ML-r²SCAN gives tungsten technetium zinc silicide (W7Tc5Zn2Si22) (#65) a formation energy of -0.36 eV per atom.

ML-r²SCAN gives silver bismuth aluminum oxide (Ag2BiAlO4) (#31) a mean electron effective mass of 0.83 electron masses.

ML-r²SCAN predicts that K2Ca35MgS28O9 (#36) has a bulk modulus of 61 GPa.

ML-r²SCAN gives Fe and Zn on each other's sites in Fe2Zn7 (Fmmm) (charge: 0) an energy to exchange two nearby atoms of 0.02 eV.

ML-r²SCAN gives HfTiIr6 intermetallic (#225) a plasma frequency of 6.15 eV.

ML-r²SCAN predicts that calcium silicide (Ca5Si3) (#140) has a mean linear thermal expansion at 300 K of 14.2 ppm/K.

ML-r²SCAN+rVV10 predicts that calcium yttrium sulfide (CaY4S7) (#8) has a formation energy of -2.43 eV per atom.

ML-r²SCAN+rVV10 predicts that cubic AlSb (110)/rhombohedral LiNbO3 (11-20) (remark: this method failed a lab check) has a work of separation of 0.97 J/m².